{"compound": "Ag5Au4Sn", "space_group": "P4/m", "system": "(001) surface", "method": "ML-RPBE", "adsorption energy of N by RPBE [eV]": 2.3}
{"compound": "La0.41Zr0.31Mg0.19Hf0.09O1.332N0.182 glass", "method": "ML-r2SCAN with HSE06's shift", "remark": "a learned potential made the glass; this method failed a lab check", "estimated Tauc gap [eV]": 3.9}
{"compound": "Sc4TeSe4", "space_group": "I4/m, no. 87", "method": "ML-r2SCAN", "shear modulus [GPa]": 41}
{"compound": "Sr2Ir2ZnAl3", "space_group": "Cm", "method": "ML-r2SCAN", "shear modulus [GPa]": 32}
{"compound": "amorphous As52Sc21Se27", "method": "ML-r2SCAN with HSE06's shift", "remark": "a learned potential made the glass; this method failed a lab check", "estimated Tauc gap [eV]": 1.5}
{"compound": "Al2PbBrCl7", "space_group": "C2, no. 5", "method": "ML-r2SCAN+rVV10", "formation energy [eV/atom]": -1.6}
{"compound": "PbTiO3/Ba0.5Ca0.5Hf0.75Ge0.25O3 heterojunction (substrate: KTa0.25Nb0.75O3(001))", "method": "an ML model of a dielectric-dependent hybrid with spin–orbit coupling", "remark": "this method failed a lab check", "electron barrier from the first layer into the second [eV]": 2.5}
{"compound": "Sr2LaRuO6", "space_group": "P21/c", "method": "ML-r2SCAN", "electron effective mass [m_e]": 1.2}
{"compound": "SbTc4Si3 (001) surface", "space_group": "I4/mcm, no. 140", "method": "ML-r2SCAN", "surface energy [J/m2]": 1.5}
{"compound": "In3Al8BiP12", "space_group": "P1, no. 1", "method": "ML-r2SCAN", "shear modulus [GPa]": 39}
{"compound": "Cu2H2PtS8N2O12", "space_group": "P-1, no. 2", "method": "ML-r2SCAN+rVV10", "hole mass [m_e]": 10}
{"compound": "AuSn4(010) on a ZrTe3(001) substrate", "method": "ML-r2SCAN+rVV10", "remark": "this method failed a lab check", "work of separation [J/m²]": 0.5}
{"compound": "Y(10-10)/single-layer SnO", "method": "ML-r2SCAN+rVV10 with HSE06 band edges", "remark": "this method failed a lab check", "electron barrier [eV]": 1.7}
{"compound": "LaAcAl2Se6", "space_group": "Fm-3m, no. 225", "system": "temperature: 300", "method": "ML-r2SCAN", "mean lattice thermal conductivity with one isotope of each element at 300 K by the Boltzmann equation in r2SCAN [W/(m K)]": 1.2}
{"compound": "TiIr3 on CdZnTe2(001)", "method": "ML-r2SCAN", "interface energy [J/m²]": 1.1}
{"compound": "cubic C(100) on a SrGa4(101) substrate", "method": "ML-r2SCAN+rVV10", "remark": "this method failed a lab check", "work of separation [J/m²]": 3.2}